Surrogate-model predictions

Within estimated r²SCAN+rVV10, TiSi$_2$(010) [Fddd] on top of delafossite PtCoO$_2$(11$\bar{2}$0) is found to have a work of separation of 3.15 J/m^2.
hexagonal Ru(0001) on top of rhombohedral HgIn(11$\bar{2}$0) was studied in estimated r²SCAN+rVV10, where its work of separation equals 2.41 J/m^2.
P43212 Y2Ge2O7(001) on P4/mmm K2PdCl4(001) was studied in estimated r²SCAN+rVV10, where its work of separation equals 1.02 J/m^2.
Within estimated r²SCAN+rVV10, P-1 CaGe2O5(010) on Fm-3m LaN(100) is found to have a work of separation of 0.7 J/m^2.
CuAu(101)/Y$_2$SiO$_5$($\bar{1}$11) (X2 oxyorthosilicate structure) was studied in estimated r²SCAN+rVV10 (remark: this method failed a lab check: a work of adhesion's change between two substrates), where its work of separation equals 1.03 J/m^2.
Within estimated r²SCAN+rVV10, Im-3m Li(110) on R-3m Sr2NI(0001) (remark: this method failed a lab check: work of separation) is found to have a work of separation of 0.42 J/m^2.
Within estimated r²SCAN+rVV10, α-GaGeTe(0001) on top of trigonal Nd$_2$O$_2$S(0001) is found to have a work of separation of 0.41 J/m^2.
Within estimated r²SCAN+rVV10, cubic YB$_6$(111) on top of cubic CoSi$_2$(111) is found to have a work of separation of 2.28 J/m^2.